Approximate values from a learned model (not first-principles results):

We ran ML-r²SCAN+rVV10 with HSE06 band edges on the Bi4Te3 (10-14)/Si2N2O (110) heterojunction, coincidence cell 2 and found that its valence offset (film less substrate) is 2.4 eV.

We ran ML-r²SCAN+rVV10 with HSE06 band edges on P-4m2 CdZnTe2(100) [zincblende (110)] on R3c BiAlO3(11-20) and found that its valence offset (film less substrate) is 2.2 eV.

When F-43m AlP(110) on I-4 BAsO4(100) is calculated with ML-r²SCAN+rVV10 with HSE06 band edges, the valence offset (film less substrate) is 4.5 eV.

We ran ML-r²SCAN+rVV10 with HSE06 band edges on the CaIn2P2 (10-10)/tetragonal BaTiO3 (100) heterojunction and found that its valence offset (film less substrate) is 3.7 eV.

When Cmcm Ca3VN3(010) on F-43m InSb(110) is calculated with ML-r²SCAN+rVV10 with HSE06 band edges, the valence offset (film less substrate) is -0.4 eV.

When the SrCl2 (110)/CuGaSe2 (103) heterojunction is calculated with ML-r²SCAN+rVV10 with HSE06 band edges, the valence offset (film less substrate) is -3.0 eV.

We ran ML-r²SCAN+rVV10 with HSE06 band edges on I-42d ZnSiAs2(110) on Cmcm CaPtO3(011) and found that its valence offset (film less substrate) is 1.1 eV.

When Fddd Sc2Se3(001) on Fd-3m Ge(111), fit 3 is calculated with ML-r²SCAN+rVV10 with HSE06 band edges, the valence offset (film less substrate) is -0.9 eV.